Surrogate-model predictions for known or invented materials (not simulated directly).

CsPd2Bi2 in P2_1/m, No. 11, (013) face / ML-r2SCAN+rVV10 / work function: 3.3 eV